Properties predicted by machine learning for real and hypothetical materials (not calculations)

## orthorhombic Sc<sub>8</sub>VTe<sub>2</sub> in Immm
ML-DFT-r2SCAN results
plasma frequency: 1.63 eV